A fitted model's guesses for known or invented materials (not calculations):

We ran ML-r2SCAN+U on MnSe₆O₁₃ (space group R3̄) and found that its F_vib(600 K) is -64 meV/atom.

When RbTlSiTe₂S (space group C2/m) is calculated with ML-r2SCAN+rVV10, the estimated direct band gap with SOC is 1.8 eV.

When La₃Zr₅Si₄B₁₂O₃ (space group P6̄m2) is calculated with ML-r²SCAN, the net magnetic moment μ is 0.00 μB per atom.

We ran ML-r2SCAN+rVV10 shifted to the HSE06 gap on CsAuPuSe₃ (space group Cmcm) and found that its birefringence at a wavelength of 589 nm is 0.7.